Estimates from a network trained on simulations for known or invented materials (not calculations):

Formula; Symmetry; Functional; 33 component of the elastic stiffness tensor in Voigt notation [GPa]
tetragonal Ag₂MgAlS₄; I-4; ML-r²SCAN; 77
Ba5Ca5Ag3Sn4; C2/m; ML-r²SCAN; 46
monoclinic CuFeInO₄; P2₁; ML-r2SCAN+U and HSE06; 231
orthorhombic Sr₄CuPt₃; Pmm2; ML-r²SCAN; 74
Ca5AuSi2; I4/mcm; ML-r²SCAN; 60
orthorhombic TiTa₁₁WSi₃B₁₄; Pmmn; ML-r²SCAN; 533
tetragonal Y₃Co₂Si₂Ge₂; P4/nmm; ML-r²SCAN; 170
YIr4Al3; R-3m; ML-r²SCAN; 259
rhombohedral Ca₆Co₅O₁₅; R32; ML-r2SCAN+U and HSE06; 272
tetragonal Ag₄UO₅; I4/m; ML-r²SCAN; 160
hexagonal InCrS₂; P6₃/mmc; ML-r²SCAN; 133
rhombohedral Sc₆TeAs₂S₁₂O₅; R-3; ML-r²SCAN; 71